{"formula": "a-Y-Hf-O-N (cation ratio Y:Hf = 69:31, N/(N+O) = 0.38)", "xc": "ML-r²SCAN with HSE06's shift", "remark": "a learned potential made the glass; this method failed a lab check", "estimated Tauc-plot optical bandgap [eV]": 3.36}
{"formula": "a-Ge–Si–Te (24 at.% Ge, 26 at.% Si and 50 at.% Te)", "xc": "ML-r²SCAN with HSE06's shift", "remark": "a learned potential made the glass; this method failed a lab check", "estimated Tauc-plot optical bandgap [eV]": 0.77}
{"formula": "amorphous Si47Al38Ba15 oxynitride with 27% N", "xc": "ML-r²SCAN with HSE06's shift", "remark": "a learned potential made the glass; this method failed a lab check", "estimated Tauc-plot optical bandgap [eV]": 5.14}
{"formula": "amorphous hafnium silicon oxide (Hf₀.₈₃Si₀.₁₇O₂)", "xc": "ML-r²SCAN with HSE06's shift", "remark": "a learned potential made the glass; this method failed a lab check", "estimated Tauc-plot optical bandgap [eV]": 5.63}
{"formula": "amorphous Zr51Nb27Ta22 oxide", "xc": "ML-r²SCAN with HSE06's shift", "remark": "a learned potential made the glass; this method failed a lab check", "estimated Tauc-plot optical bandgap [eV]": 4.43}
{"formula": "amorphous Zr35P31Al26Hf8 oxide", "xc": "ML-r²SCAN with HSE06's shift", "remark": "a learned potential made the glass; this method failed a lab check", "estimated Tauc-plot optical bandgap [eV]": 5.60}
{"formula": "a-Si-Al-O-N (cation ratio Si:Al = 76:24, N/(N+O) = 0.5)", "xc": "ML-r²SCAN with HSE06's shift", "remark": "a learned potential made the glass; this method failed a lab check", "estimated Tauc-plot optical bandgap [eV]": 5.19}
{"formula": "a-TaMgOx (Ta:Mg = 71:29)", "xc": "ML-r²SCAN with HSE06's shift", "remark": "a learned potential made the glass; this method failed a lab check", "estimated Tauc-plot optical bandgap [eV]": 4.80}
{"formula": "a-AlLaTiOx (Al:La:Ti = 79:12:9)", "xc": "ML-r²SCAN with HSE06's shift", "remark": "a learned potential made the glass; this method failed a lab check", "estimated Tauc-plot optical bandgap [eV]": 4.56}
{"formula": "a-LaTaSiOx (La:Ta:Si = 84:9:7)", "xc": "ML-r²SCAN with HSE06's shift", "remark": "a learned potential made the glass; this method failed a lab check", "estimated Tauc-plot optical bandgap [eV]": 5.05}
{"formula": "a-GeBCaAlOx (Ge:B:Ca:Al = 42:26:25:7)", "xc": "ML-r²SCAN with HSE06's shift", "remark": "a learned potential made the glass; this method failed a lab check", "estimated Tauc-plot optical bandgap [eV]": 5.04}
{"formula": "amorphous Ge74Zr13Ti10Si3 oxide", "xc": "ML-r²SCAN with HSE06's shift", "remark": "a learned potential made the glass; this method failed a lab check", "estimated Tauc-plot optical bandgap [eV]": 4.97}
{"formula": "a-ZrSiAlOx (Zr:Si:Al = 43:29:28)", "xc": "ML-r²SCAN with HSE06's shift", "remark": "a learned potential made the glass; this method failed a lab check", "estimated Tauc-plot optical bandgap [eV]": 5.48}
{"formula": "amorphous Ga–In–Ge alloy (67 at.% Ga, 23 at.% In and 10 at.% Ge)", "xc": "ML-r²SCAN with HSE06's shift", "remark": "a learned potential made the glass; this method failed a lab check", "estimated Tauc-plot optical bandgap [eV]": 0.83}
{"formula": "a-LaHfZrOx (La:Hf:Zr = 44:39:17)", "xc": "ML-r²SCAN with HSE06's shift", "remark": "a learned potential made the glass; this method failed a lab check", "estimated Tauc-plot optical bandgap [eV]": 5.34}
{"formula": "a-WYOx (W:Y = 79:21)", "xc": "ML-r²SCAN with HSE06's shift", "remark": "a learned potential made the glass; this method failed a lab check", "estimated Tauc-plot optical bandgap [eV]": 4.22}